Surrogate-model predictions

compound, symmetry, system, functional, result
zinc-blende SiC, -, nearest-neighbor pair of a S_C substitution and B in place of one Si atom, ML-HSE06, binding energy (attraction positive) for B_Si(-1) + S_C(+2) → B_Si–S_C(+1) 2.1 eV
wurtzite BeO, -, Ag on Be's site next to Ba on Be's site, ML-HSE06, charge-conserving binding energy for Ag_Be(-1) + Ba_Be(-2) → Ag_Be–Ba_Be(-3) 0.09 eV
InGaZnO4, P2/m, "Al on Ga's site next to Nb on In's site, an ordered alloy", ML-HSE06, binding energy (positive if they attract) (Fermi level at the conduction band's bottom) 0.04 eV
ZrSiO4, I41/amd, nearest-neighbour configuration of P substituting for Si and a single Li interstitial, ML-predicted HSE06, binding energy (positive if they attract) (P_Si(+1) + Li_i(+1) → P_Si–Li_i(+2)) -0.3 eV
HfZrO4, Pc, "nearest-neighbour configuration of P substituting for Hf and one Ga atom in place of a host Hf atom, an ordered alloy", ML-HSE06, neutral binding energy 4.24 eV
monoclinic Ga2O3, -, first-neighbour pair formed by one P atom in place of a host Ga atom and a single Mg atom replacing Ga, ML-HSE06, binding energy with pair and constituents neutral 3.41 eV
wurtzite GaN, P63mc, Si_N-Be_i complex, estimated HSE06, binding energy for all-neutral constituents 3.24 eV
cubic Y2O3, Ia-3, vacant Y site beside As in place of one O atom, ML-predicted HSE06, binding energy (positive if they attract) (As_O(+4) + v_Y(0) → As_O–v_Y(+4)) 7.05 eV
zinc-blende ZnS, -, carbon on the sulfur site next to a tin atom occupying a zinc site, ML-estimated HSE06, association energy for C_S(-2) + Sn_Zn(0) → C_S–Sn_Zn(-2) 0.88 eV
wurtzite ZnO, P63mc, Ga_Zn-Hf_Zn complex, surrogate HSE06, binding energy with pair and constituents neutral -0.87 eV
θ-Al2O3, -, Ga_Al-Mo_Al pair, ML-predicted HSE06, defect-pair binding energy for Ga_Al(0) + Mo_Al(0) → Ga_Al–Mo_Al(0) -0.05 eV
C, Fd-3m, interstitial hydrogen beside a lithium atom occupying a carbon site, ML-estimated HSE06, E_B (neutral) 4.1 eV
rutile SnO2, P42/mnm, "zinc at a tin site paired with an extra, interstitial potassium atom", ML-estimated HSE06, pair binding energy for a Fermi level at mid-gap 1.38 eV
2H-WSe2, -, nearest-neighbour configuration of one C atom in place of a host Se atom and O at an interstitial site, ML-HSE06, "complex binding energy, C_Se(0) + O_i(0) → C_Se–O_i(0) 1.07 eV"
zinc-blende GaP, -, Sc substituting for Ga in the first coordination shell of the P vacancy, surrogate HSE06, fixed-charge binding energy (q = +1) 0.51 eV
Ge-I, -, nearest-neighbor pair of W in place of one Ge atom and O at a Ge site, surrogate HSE06, energy released by the reaction O_Ge(0) + W_Ge(0) → O_Ge–W_Ge(0) 1.96 eV